# Estimates from a network trained on simulations for known or invented materials

- AlGa₂Sc (P3̄m1), (101̄3) facet: ML-r²SCAN specific surface energy 1.03 J m⁻²
- Ca2PtTiO6 (P21/c), Nb on Ti's site: ML-HSE06 (remark: further charges may be stable) (1+/0) thermodynamic transition level above the valence band edge 2.42 eV
- Cu₅S₄Te₃ (Cmcm), (001) facet: ML-r²SCAN r2SCAN E_ad(CO) -0.48 eV
- ScY7O12 (I212121): ML-r2SCAN and HSE06 ε_∞ 3.59